Predictions of a model fitted to DFT for known or invented materials (not first-principles results):

1. monoclinic CaO₇₂Sr₁₁V₂₄ [Pm], (0 1 0) facet, from the bulk band edges: ML-HSE06 ionization energy 8.63 eV
2. interface of In₀.₈₁₂₅Ga₀.₁₈₇₅As₀.₇₅P₀.₂₅ with ZnₓMg₁₋ₓSe (x = 0.1875) on GaAs(001): ML-HSE06+SOC (remark: this method failed a lab check) hole barrier from the first layer into the second 1.67 eV
3. interface of CdS with InₓAl₁₋ₓAs (x = 0.5) on InP(001): ML-HSE06+SOC (remark: this method failed a lab check) electron barrier from the first layer into the second 0.52 eV
4. tetragonal AuHf₂IrSi₂ [I4/mmm]: ML-r2SCAN phonon-limited resistivity at 300 K 45.9 μΩ cm
5. interface of GaSb with InP₁₋ₓSbₓ (x = 0.6875) on InP(001): ML-HSE06+SOC (remark: this method failed a lab check) electron barrier from the first layer into the second -0.54 eV
6. orthorhombic CaN₄Sr₂W [Fddd], (0 0 1) facet, from the bulk band edges: ML-r2SCAN ionization energy 3.52 eV
7. Li2SrPbO4 [I-42m], neutral O vacancy, O-rich: ML-r2SCAN formation energy 1.98 eV
8. monoclinic Hf₈MgP₈Zn₇ [P2₁/m]: ML-r²SCAN+rVV10 shear modulus 65 GPa
9. non-crystalline aluminum tantalum lanthanum oxide (Ta/(Al+Ta+La) = 0.27, La/(Al+Ta+La) = 0.1): ML-r²SCAN with HSE06's shift (remark: a learned potential made the glass; this method failed a lab check) estimated Tauc gap 5.13 eV
10. Ni4PdPt [P4/mmm], (110) surface: ML-r2SCAN surface energy 1.93 J/m2
11. triclinic Cl₁₂Cs₄Fe₂LiNa [P1]: ML-r²SCAN+U+rVV10 hole mass 8.0 m_e
12. interface of La₀.₅Bi₀.₅Al₀.₇₅Sc₀.₂₅O₃ with CaHfₓSn₁₋ₓO₃ (x = 0.25) on AgTa₀.₂₅Sb₀.₇₅O₃(001): an ML model of a dielectric-dependent hybrid+SOC (remark: this method failed a lab check) hole barrier from the first layer into the second 1.00 eV
13. orthorhombic La₃PS₂ [Immm], (0 1 0) facet: ML-r²SCAN+rVV10 work function 2.24 eV
14. hexagonal BN [P6₃/mmc], silicon atom occupying a boron lattice site: ML-r2SCAN (remark: further charges may be stable) transition level above valence band (0/-1) 3.45 eV
15. orthorhombic CoOs₃ [Pmmm]: ML-r2SCAN plasma frequency 5.07 eV
16. Zn2SnGeAs4 [I-4], neutral As vacancy, As-rich: ML-r2SCAN formation energy 2.07 eV
17. NiTe₂–monolayer MoSi₂N₄ interface: ML-r²SCAN+rVV10 with HSE06 band edges (remark: this method failed a lab check) electron barrier 0.95 eV
18. amorphous Y47Si42Al11 oxide: ML-r2SCAN (remark: a learned potential made the glass) formation energy -3.38 eV/atom
19. tetragonal AlCu₄Pd₃Sr₂ [P4̄m2]: ML-r2SCAN plasma frequency 4.38 eV
20. non-crystalline indium germanium oxide (In₀.₇₈Ge₀.₂₂O₁.₆₁): ML-r²SCAN+rVV10 (remark: a learned potential made the glass) formation energy -1.78 eV/atom
21. hexagonal GaNi₃Sn₂ [P6₃/mmc], neutral nickel vacancy defect, Ni-rich: ML-r2SCAN formation energy 0.86 eV
22. Hf3W on amorphous ZrO2: ML-r2SCAN (remark: a learned potential made the glass) unrelaxed work of separation 4.31 J/m²
23. rhombohedral Be₂Cu₂GaIr₂Mn [R3̄m]: ML-r2SCAN estimated band gap 0.00 eV
24. trigonal HfNa₃S₈Y₃ [P3]: ML-r2SCAN bulk modulus 46.3 GPa
25. Rb5VNiCl11 [Pmma]: ML-r²SCAN+U+rVV10 hole mass 7.2 m_e
26. rhombohedral Al₂B₂CaO₇ [R3̄c], zinc atom occupying a boron lattice site: ML-HSE06 (remark: further charges may be stable) transition level above valence band (0/-1) 1.71 eV
27. WSi₂(110)–monolayer PdSe₂ interface: ML-r²SCAN+rVV10 with HSE06 band edges (remark: this method failed a lab check) electron barrier 0.87 eV
28. monoclinic LaO₁₂Y₇ [C2/c], scandium atom occupying an yttrium lattice site, in the growth that favours it most: ML-r²SCAN with HSE06 band edges (remark: further charges may be stable) formation energy with Fermi level in mid gap 0.32 eV
29. triclinic Bi₁₈CaO₄₅P₆Zn₂ [P1]: ML-r2SCAN hole mass 6.0 m_e
30. Sc2Te5O2 [I4/mmm], (001) surface: ML-r²SCAN+rVV10 work function 5.07 eV
31. P63/mmc YSF(0001) on Fd-3m TiW(110) [bcc (110)], fit 4: ML-r²SCAN+rVV10 (remark: this method failed a lab check) work of separation 1.68 J/m²
32. trigonal FeN₂Ta₄Ti [P3m1]: ML-PBEsol+SOC phonon-limited resistivity at 300 K 68 μΩ cm